Estimated by a model fitted to DFT

Calculations on P6422 TaSi2(10-10) on R-3m Y2C(10-14) with ML-estimated r2SCAN+rVV10 yield a work of separation of 2.87 J/m².
With ML-estimated r2SCAN+rVV10, we obtain for the YGe(001) (Cmcm)/SrSb2O6(10-12) (P-31m) interface (remark: this method failed a lab check: work of separation) a work of separation of 2.22 J/m².
With ML-estimated r2SCAN+rVV10, we obtain for the ScPt3(100) (Pm-3m)/Ta(100) (Im-3m) interface a work of separation of 5.21 J/m².
With ML-estimated r2SCAN+rVV10, we obtain for the CaZn2As2(0001) (P-3m1)/TlErS2(0001) (R-3m) interface a work of separation of 0.36 J/m².
Calculations on the Li(110)/C40-type NbSi2(0001) interface with ML-estimated r2SCAN+rVV10 (remark: this method has passed no lab check, and failed one on pairs that react) yield a work of separation of 2.04 J/m².
Calculations on Pm-3m NbIr3(100) on Fm-3m TaN(100) with ML-estimated r2SCAN+rVV10 yield a work of separation of 4.41 J/m².
Calculations on the Mo(100) (Im-3m)/LiPd(10-10) (P-6m2) interface with ML-estimated r2SCAN+rVV10 yield a work of separation of 3.56 J/m².
With ML-estimated r2SCAN+rVV10, we obtain for Ni(001) on InTaO4(−111) (wolframite structure) (remark: this method failed a lab check: a work of adhesion's change between two substrates) a work of separation of 1.82 J/m².
Calculations on Fm-3m NbN(100) on P63/mmc AlTi4N3(0001) with ML-estimated r2SCAN+rVV10 yield a work of separation of 3.99 J/m².
Calculations on the NiSi(011) (Pnma)/Ta2GaC(0001) (P6_3/mmc) interface with ML-estimated r2SCAN+rVV10 yield a work of separation of 4.82 J/m².
With ML-estimated r2SCAN+rVV10, we obtain for Fm-3m Cu(110) on Fm-3m VH2(111) a work of separation of 2.41 J/m².
With ML-estimated r2SCAN+rVV10, we obtain for the ErMg(111) (Pm-3m)/Ag(111) (Fm-3m) interface a work of separation of 2.26 J/m².